Exercise 4. Use the fact that the ML-estimated static permittivity of SrZnSi5O12 is 5.2.